Surrogate-model predictions

With estimated r2SCAN+rVV10, we obtain for the Fm-3m Pd(110)/P4/nmm NdSF(001) interface (remark: this method failed a lab check: work of separation) a W_sep of 1.9 J/m2.
With estimated r2SCAN+rVV10, we obtain for the Pm-3n Nb₃Au(110)/F-43m BN(110) interface (remark: this method failed a lab check: work of separation) a W_sep of 3.3 J/m2.
With estimated r2SCAN+rVV10, we obtain for Hf(0001) bonded to Ti-ended Mn5Si3-type Ti₅Si₃(0001) (remark: this method has passed no lab check, and failed one on pairs that react) a W_sep of 3.3 J/m2.
Calculations on the I4/mcm Ta₅Si₃(110)/Pm-3m Sr₃SnO(110) interface with estimated r2SCAN+rVV10 yield a W_sep of 1.8 J/m2.
Calculations on the P4₂/n Zr₃Si(100)/Pm-3m TiTc(110) interface with estimated r2SCAN+rVV10 yield a W_sep of 3.8 J/m2.
With estimated r2SCAN+rVV10, we obtain for the Fm-3m CaO(100)/Pnnm FeSe₂(001) interface a W_sep of 0.6 J/m2.
Calculations on Ca(111) bonded to TiAl-ended antiperovskite-type Ti₃AlC(111) with estimated r2SCAN+rVV10 (remark: this method has passed no lab check, and failed one on pairs that react) yield a W_sep of 2 J/m2.
Calculations on the Im-3m Mo(111)/Cmcm YGe₃(010) interface with estimated r2SCAN+rVV10 yield a W_sep of 4 J/m2.
With estimated r2SCAN+rVV10, we obtain for Pm-3m NbRh3(100) on I4/mmm NbPd3(001) a W_sep of 6.3 J/m2.
With estimated r2SCAN+rVV10, we obtain for the Pm-3m TmAu(100)/P4/mmm CoPt(001) interface a W_sep of 4 J/m2.
Calculations on the Fm-3m Na₂O(111)/Pmn2₁ Cu₂CdSiSe₄(010) interface with estimated r2SCAN+rVV10 yield a W_sep of 0.4 J/m2.
With estimated r2SCAN+rVV10, we obtain for P6/mmm HfB2(0001) on I-42d CuAlS2(101) (remark: this method failed a lab check: work of separation) a W_sep of 2.7 J/m2.
With estimated r2SCAN+rVV10, we obtain for the Pnma IrSi(101)/P-3m1 La₂O₂S(01-11) interface (remark: this method failed a lab check: work of separation) a W_sep of 1.1 J/m2.
With estimated r2SCAN+rVV10, we obtain for the P4₂/ncm AuI(001)/I-4m2 KGa₃(112) interface a W_sep of 0.4 J/m2.
Calculations on Pm-3m Ti3InN(100) on Pm-3m CsPbCl3(100) with estimated r2SCAN+rVV10 (remark: this method failed a lab check: work of separation) yield a W_sep of 1 J/m2.
Calculations on Fm-3m CoSi2(110) on Immm K2PtS2(001) with estimated r2SCAN+rVV10 (remark: this method failed a lab check: work of separation) yield a W_sep of 0.5 J/m2.